This document contains no calculations or measurements, only machine-learned estimates of what each named method would give. Some random noise has been added.

Evaluating the pair binding energy (energy of the isolated neutral defects minus that of the neutral pair) for a defect pair in InGaAs2 with the Sb_In substitutional defect next to the Cu-on-In substitution with ML-estimated HSE06 gives 1.4 eV.
ML-estimated HSE06 | the Cr interstitial as a nearest neighbour of the Mg vacancy in MgO (remark: all defects neutral) | defect-pair binding energy | 11.0 eV
The interstitial detachment energy (cost of moving the added interstitial far from the cluster, all species neutral) that ML-estimated HSE06 assigns to the defect in silicon made by adding the Co_i defect to a vacant site bordered by one Sn in substitutional positions is about 2.74 eV.
The ML-estimated r2SCAN result for the interface segregation energy (referenced to the dopant inside the semiconductor, negative if the best interface site attracts it) of the Bi_Si substitutional defect at the Si(110) face beneath a layer of HfGe (remark: an idealized interface) is about -1.40 eV.
In the ML-estimated r2SCAN description of Fe(110) in contact with SrF2(111) (fluorite structure) across an interface containing 5.8e14 atoms/cm² of Cl (remark: not checked against measurements), the work of separation is about 0.1 J/m2.
Note that the ML-estimated r2SCAN relaxed work of separation (impurity left on the energetically preferred surface) for In(101) in contact with N-ended ε-Fe2N-type Ta2N(-12-11) across an interface containing H at an areal density of 2.9 nm^-2 (remark: not checked against measurements) is 1.4 J/m2.
For the Zn_i defect and Y substituting for Hf in adjacent positions in the HfSiO4 lattice, the association energy (energy released on pairing, with all species neutral) at the ML-estimated HSE06 level of theory is 6.2 eV.
